A fitted model's guesses for possibly hypothetical materials (not simulated directly).

We ran ML-r²SCAN+rVV10 on monolayer WSSe (S side down) on Ni(100) and found that its unrelaxed work of separation is 1.52 J/m².

When the junction between Ge and SiGe (43.75% Ge) on a (110) InP substrate is calculated with ML-HSE06 with spin–orbit coupling (remark: this method failed a lab check), the electron barrier from the first layer into the second is 0.04 eV.

When the TlHg₃Se₂(100) surface (C2/m) is calculated with ML-r²SCAN+D4, the surface energy is 0.24 J/m².

We ran ML-DFT (r2SCAN) on a dilute solid solution of chromium in Zr (zirconium) (P6₃/mmc) and found that its heat of solution from its element is 0.77 eV.

When the BaMnSc₂S₅(100) surface (Pnma) (from the bulk band edges) is calculated with ML-hybrid DFT (HSE06), the ionization potential is 5.51 eV.

We ran ML-DFT (r2SCAN) on Gd3AsO7 (P-31c) and found that its bulk modulus is 162 GPa.

When a dilute solid solution of silver in fcc gold is calculated with ML-DFT (r2SCAN), the heat of solution from its element is -0.20 eV.

We ran ML-HSE06 with spin–orbit coupling on the junction between HgTe and In₀.₈₁₂₅Ga₀.₁₈₇₅As₀.₈₇₅Sb₀.₁₂₅ on a (001) GaSb substrate (remark: this method failed a lab check) and found that its electron barrier from the first layer into the second is -0.18 eV.

When the NASICON-type LTP(10-14) surface (from the bulk band edges) is calculated with ML-DFT (r2SCAN), the ionization potential is 7.78 eV.

We ran ML-DFT (r2SCAN) on Na₄LiMn₂V₅Se₁₂ (Cm) and found that its estimated band gap is 0.05 eV.

When MgSb2Se4 (R-3m) is calculated with ML-DFT (r2SCAN), the electronic permittivity is 13.5.

When the junction between InGaSb (50% In) and GaAsSb (12.5% Sb) on a (001) In₀.₆₈₇₅Al₀.₃₁₂₅As substrate is calculated with ML-HSE06 with spin–orbit coupling (remark: this method failed a lab check), the electron barrier from the first layer into the second is -0.52 eV.

When Tl₂Co(H₂P₂O₇)₂·2H₂O (P-1) is calculated with ML-r²SCAN+U and HSE06, the static permittivity is 7.8.

We ran ML-DFT (r2SCAN) on amorphous BaO–SiO₂–B₂O₃–Y₂O₃ (57.3 mol% BaO, 25.7 mol% SiO₂, 12.9 mol% B₂O₃, 4.1 mol% Y₂O₃) (remark: a learned potential made the glass) and found that its static dielectric constant is 11.6.

When CaGeVO5 (C2/c) is calculated with ML-r²SCAN+U, the hole mass is 4.9 m_e.

We ran ML-r²SCAN+rVV10 on La3InAgTe7Au (Pm) and found that its mean electron mass is 0.49 electron masses.

We ran ML-r²SCAN, quasi-harmonic to first order on LiCrGeO₄ (P4₁22) and found that its mean linear thermal expansion at 300 K by r2SCAN is 7.1 10⁻⁶/K.

When C₃₂H₂₄N₂O₁₄Rh₂ (P-1) is calculated with ML-hybrid DFT (HSE06), the estimated band gap is 2.84 eV.

When a neutral silicon monovacancy in Ga₂SiO₅ (Cmcm) (silicon-rich environment) is calculated with ML-DFT (r2SCAN), the defect formation energy is 12.98 eV.

When Na₂BiY₅S₁₀ (C2/m) is calculated with ML-hybrid DFT (HSE06), the energy of formation is -1.92 eV per atom.

We ran an ML model of a dielectric-dependent hybrid with spin–orbit coupling on the junction between NaNbO₃ and Ba₀.₅Sr₀.₅GeO₃ on a (001) SrTiO₃ substrate (remark: this method failed a lab check) and found that its hole barrier from the first layer into the second is -0.45 eV.

We ran ML-r²SCAN with HSE06 band edges on nitrogen replacing phosphorus in CuSi₂P₃ (Cc) (remark: further charges may be stable) and found that its transition level above valence band (+1/0) is 0.01 eV.

We ran an ML model of a learned potential on amorphous Se70La19Y11 oxide and found that its density is 4.20 g/cm³.

We ran ML-r²SCAN with HSE06 band edges on hydrogen replacing selenium in Cs₈As₂Se (Immm) (at the defect's most favorable μ limit) (remark: further charges may be stable) and found that its formation energy with Fermi level in mid gap is 0.58 eV.